ML estimates:

cubic In3IrSc4 in Im-3m, #229 / ML-DFT (r2SCAN) / ħω_p 3.22 eV
cubic AuLa in Pm-3m, #221 / ML-r2SCAN+rVV10 / bulk modulus B_0 79 GPa